Within ML-DFT-r2SCAN, BaLa7Co2Cu8Ni14C8 (Cm) is found to have a plasma frequency ωp of 1.72 eV.
BePd on Ge(110) was studied in ML-r2SCAN with HSE06 band edges (remark: this method failed a lab check), where its n-type Schottky barrier equals 0.54 eV.